Calculated results with some random noise added

When Ar interstitial, q = 0 in ZrO2 [P21/c] (monoclinic) is calculated with approximate HSE06, the activation energy for migration (within the (1 0 0) plane) is 2.45 eV.
We ran approximate HSE06 on Co(i) carrying total charge 0 in HfSiO4 (zircon-type, unpaired electrons: 1) and found that its long-range migration barrier (along [0 0 1]) is 0.25 eV.
When substitutional O on the N site adjacent to one C atom in place of a host N atom in wurtzite AlN [P63mc] is calculated with approximate HSE06, the binding energy (positive if they attract) (C_N(-1) + O_N(+1) → C_N–O_N(0)) is 0.76 eV.
We ran approximate HSE06 on the P-on-Se substitution as a nearest neighbour of P occupying one Se site in bulk 2H-WSe2 (remark: P_Se–P_Se(-1) has its parts in two layers) and found that its pair binding energy at total charge -1 is -0.1 eV.
We ran approximate HSE06 on F on Te's site in zinc-blende CdTe [F-43m] and found that its location of ε(+1/-1) above the valence band edge is 2.12 eV.
We ran approximate HSE06 on a nearest-neighbor pair of a V_C vacancy and substitutional F on the C sublattice in 4H-SiC and found that its binding energy (attraction positive) for F_C(+1) + v_C(+2) → F_C–v_C(+3) is 0.13 eV.
When S occupying one O site and the C_Si substitutional defect on neighbouring sites in α-quartz SiO2 [P3221] is calculated with approximate HSE06 (remark: C_Si–S_O can rearrange into a lower defect; the host may rearrange around C_Si–S_O(+2)), the reaction energy gain for C_Si(+1) + S_O(+1) → C_Si–S_O(+2) is 1.67 eV.
When the Re_Ag–V_Ag complex in fcc Ag is calculated with approximate r2SCAN (remark: The lowest form has the vacancy as far from the guest as the definition allows, so they may repel, and be kept together only by the definition), the migration barrier (in all three dimensions) is 1.55 eV.
We ran approximate HSE06 on a vacancy of O next to a vacancy of Si in zircon (ZrSiO4) (remark: v_O–v_Si can rearrange into a lower defect) and found that its transition level above valence band (-2/-3) is 5.95 eV.
We ran approximate HSE06 on the Ge-on-In substitution immediately neighbouring the Hf_In substitutional defect in bixbyite In2O3 [Ia-3] and found that its complex binding energy, Ge_In(+1) + Hf_In(+1) → Ge_In–Hf_In(+2) is -0.47 eV.
When F in place of one O atom paired with a F atom occupying an O site in Hf0.5Zr0.5O2 in hafnia's polar orthorhombic form, with Hf and Zr in alternate (001) planes is calculated with approximate HSE06, the E_B (neutral) is -0.02 eV.
When the 1NN complex of a single S atom replacing Si with the Se_Si substitutional defect in diamond cubic Si [Fd-3m] is calculated with approximate HSE06, the charge-neutral pair binding energy is 2.03 eV.